ML-r2SCAN+rVV10 predicts that Ba2In2As3 (C2/m) has a VLT (10 nm film) of 38.0 %.